# Approximate values from a learned model (not first-principles results)

[ML-r²SCAN+rVV10] MnTiVSe4 in Cm, #8, (11-1) surface plane: E_surf = 0.65 J m-2
[ML-DFT (r2SCAN)] Ti2Si in I4/mcm, #140, (112) surface plane: E_surf = 2.35 J m-2
[ML-r²SCAN+rVV10 with HSE06 band edges] Cr(110)/MgF2(101): electron Schottky barrier = 2.92 eV
[ML-r²SCAN+rVV10] GaS monolayer on a Hf(0001) electrode: work of adhesion W_adh for rigid separation = 5.47 J m-2
[ML-r²SCAN+rVV10 with HSE06 band edges] tetragonal Ga2AsP(100) [zincblende (110)] covered by rhombohedral RbSmSe2(10-14) (remark: 4f levels left out): VBO (RbSmSe2 relative to Ga2AsP) = -0.70 eV
[ML-DFT (r2SCAN)] LiNd(SO4)2 in P-1, #2: formation energy from the elements = -2.23 eV/atom
[ML-r²SCAN+rVV10] monolayer MoSSe (Se side down) on Ru(0001): work of adhesion W_adh for rigid separation = 1.45 J m-2
[ML-r²SCAN+rVV10 with HSE06 band edges] BiOI monolayer on a CoSi2(111) electrode (remark: this method failed a lab check): electron Schottky barrier = 0.06 eV
[ML-r²SCAN with hybrid band edges] Al2Ti2O7 gate dielectric on 3C-SiC (remark: a learned potential made the glass; this method failed a lab check): electron injection barrier = 1.21 eV
[ML-hybrid DFT (HSE06)] M-TbTaO4, antisite Tb on the Ta sublattice (remark: further charges may be stable; 4f levels left out): (0/1−) thermodynamic transition level above the valence band edge = 0.88 eV
[ML-r²SCAN+rVV10] α-In2Se3 monolayer (octahedral In down) on an Ag(100) electrode: work of adhesion W_adh for rigid separation = 0.91 J m-2
[ML-hybrid DFT (HSE06)] CdBeTe2 in P-4m2, #115: formation energy from the elements = -0.48 eV/atom
[ML-r²SCAN+U] FeSiNb3O11 in R-3c, #167: estimated E_gap = 2.63 eV
[ML-hybrid DFT (HSE06)] Rb2Ca2Te3 in I213, #199: estimated E_gap = 3.28 eV
[ML-r²SCAN+U+rVV10] K3Pu2Fe2I13 in C2/m, #12: formation energy from the elements = -1.20 eV/atom
[ML-DFT (r2SCAN)] Sc3SnSi2 in Pnma, #62, (001) surface plane: WF = 3.89 eV